Predictions of a model fitted to DFT for real and hypothetical materials (not simulated directly).

crystal  symmetry  method  predicted bandgap [eV]
O16 Ti3 V5  No. 8  ML-r²SCAN+U  0.7
Ag2 As2 H9 Na1 O21 P4  No. 1  ML-DFT (r2SCAN)  2.8
B10 Cr1 Fe1 Re1 Zr1  No. 8  ML-DFT (r2SCAN)  0.0
Hg2 Te3 Zn1  No. 9  ML-DFT (r2SCAN)  0.2
At3 Br12 Hg4 Rb1  No. 60  ML-r²SCAN+rVV10  1.8
ZnHfF6  Fm-3m  ML-DFT (r2SCAN)  6.9
F7 Na1 Sb4  No. 1  ML-DFT (r2SCAN)  1.6
Mo1 Pt3 Sc2  No. 25  ML-DFT (r2SCAN)  0.0
Ge2 La3 Pt4  No. 12  ML-DFT (r2SCAN)  0.0
O14 Rb3 Ta5  No. 157  ML-TASK  4.1
Ag1 In2 Na1 Te4  No. 7  ML-DFT (r2SCAN)  1.2
N5 Ni1 Si1 Y3  No. 8  ML-DFT (r2SCAN)  0.4